Machine-learning estimates for real and hypothetical materials (not first-principles results)

When glassy titanium niobium aluminum oxide (Ti₀.₄₂Nb₀.₃₆Al₀.₂₂O₂.₀₇) is calculated with ML-r²SCAN+rVV10 (remark: a learned potential made the glass), the Young's modulus E is 104 GPa.
We ran ML-r²SCAN+rVV10 on amorphous Ti50Ta22Hf20Nb8 oxide (remark: a learned potential made the glass) and found that its Young's modulus E is 114 GPa.
When amorphous Ti69Sc18Si13 oxide is calculated with ML-r²SCAN+rVV10 (remark: a learned potential made the glass), the Young's modulus E is 116 GPa.
When glassy aluminum phosphorus oxide (Al₀.₆₂P₀.₃₈O₁.₈₈) is calculated with ML-r²SCAN+rVV10 (remark: a learned potential made the glass), the Young's modulus E is 90 GPa.